ML estimates (not simulated directly):

crystal	method	n-type SBH [eV]
CuZn(110)–quartz-structured SiO₂(0001) interface	ML-r2SCAN+rVV10 with HSE06 band edges	2.69
Sb(0001)–ThO₂(111) interface	ML-r2SCAN+rVV10 with HSE06 band edges	3.39
Be(0001)–tetragonal zirconia-structured ZrO₂(001) interface	ML-r2SCAN+rVV10 with HSE06 band edges	1.12
Ag(111)–Mg-terminated KMgF₃(001) interface	ML-r2SCAN+rVV10 with HSE06 band edges	4.71
Fe(110)–LiF(001) interface	ML-r2SCAN+rVV10 with HSE06 band edges	5.75
Sc(0001)–baddeleyite-structured ZrO₂(001) interface	ML-r2SCAN+rVV10 with HSE06 band edges	0.72
Tl(0001)–LaInO₃(001) interface	ML-r2SCAN+rVV10 with HSE06 band edges	1.49
W(110) on NaTaO3(120) (orthorhombic perovskite structure)	ML-r2SCAN+rVV10 with HSE06 band edges	0.12
Be(0001)–LaPO₄(001) interface	ML-r2SCAN+rVV10 with HSE06 band edges	3.39
Li(110) on Al-ended LiAlO2(101) (γ-LiAlO2 structure)	ML-r2SCAN+rVV10 with HSE06 band edges	1.81
Ir(111) on NaTaO3(010) (orthorhombic perovskite structure)	ML-r2SCAN+rVV10 with HSE06 band edges	0.99
Bi(0001)–ScN(001) interface	ML-r2SCAN+rVV10 with HSE06 band edges	0.30